Surrogate-model predictions for possibly hypothetical materials (not first-principles results)

When EuI2 [P21/c] is calculated with ML-r2SCAN+rVV10, the hole mass is 39 m_0.